Estimated by a model fitted to DFT

| formula | theory | remark | work of separation [J/m²] |
|---|---|---|---|
| Fm-3m Au(100)/P4/mmm TiAl(101) | estimated r2SCAN+rVV10 | - | 3.56 |
| Pnnm NiSb2(010)/P41212 SiO2(001) | estimated r2SCAN+rVV10 | this method failed a lab check: work of separation | 0.95 |
| Fm-3m Ni(111)/P63/mmc WS2(0001) | estimated r2SCAN+rVV10 | this method failed a lab check: work of separation | 1.33 |
| I4/mmm ZrH2(101)/P-6m2 NbN(10-12) | estimated r2SCAN+rVV10 | - | 3.5 |
| P6/mmm YSi2(10-10)/Fm-3m ThN(100) | estimated r2SCAN+rVV10 | - | 1.94 |
| Hf(0001)/ZnGa2O4(001) interface | estimated r2SCAN+rVV10 | this method failed a lab check: a work of adhesion's change between two substrates | 3.17 |
| Pm-3m ErMg(111)/Im-3m Fe(111) | estimated r2SCAN+rVV10 | - | 3.24 |
| P63/mcm Zr5Ge3(10-10)/I-42d CuGaSe2(110) | estimated r2SCAN+rVV10 | this method failed a lab check: work of separation | 2.51 |
| Fm-3m YH2(111) on Pnnm CuSe2(101) | estimated r2SCAN+rVV10 | - | 2.38 |
| F-43m GaAs(110)/P3121 BeF2(10-11) | estimated r2SCAN+rVV10 | - | 0.32 |
| I4/mmm Rb2CaH4(001)/P63/mmc SrCuAs(10-10) | estimated r2SCAN+rVV10 | - | 0.75 |
| Fm-3m La(100) on P-62m Pd2Si(11-21) | estimated r2SCAN+rVV10 | - | 2.82 |
| Im-3m Cr(111)/Fm-3m YH2(110) | estimated r2SCAN+rVV10 | - | 2.22 |
| Fm-3m Al(100)/Pm-3m ScF3(110) | estimated r2SCAN+rVV10 | this method failed a lab check: work of separation | 0.43 |
| R-3m PtCoO2(0001)/I4/mcm Mo2B(101) | estimated r2SCAN+rVV10 | - | 6.03 |
| R-3m LiPb(11-20)/R-3m Th3N4(0001) | estimated r2SCAN+rVV10 | this method failed a lab check: work of separation | 0.98 |
| Im-3m Nb(110)/Fm-3m LiI(111) | estimated r2SCAN+rVV10 | this method failed a lab check: work of separation | 0.59 |
| C2/m MnPS3(001)/Pnnm InS(010) | estimated r2SCAN+rVV10 | - | 0.22 |
| P63/mcm Ta5N6(0001)/I4/mcm Ta2Si(112) | estimated r2SCAN+rVV10 | - | 4.1 |
| P6/mmm NdGa2(10-11)/Fm-3m Al(100) | estimated r2SCAN+rVV10 | - | 2 |
| Imm2 Cu2SnTe3(010)/I4/mmm Y2BiO2(103) | estimated r2SCAN+rVV10 | - | 0.82 |
| Pm-3m ScPt(110) on I-43m Pd16S7(110) | estimated r2SCAN+rVV10 | - | 3.16 |
| P63/mmc Pm(0001)/R-3 La4Ti3O12(0001) | estimated r2SCAN+rVV10 | this method failed a lab check: work of separation | 1.54 |
| Fm-3m AcH2(111)/Pm-3m ScPd3(110) | estimated r2SCAN+rVV10 | - | 2.63 |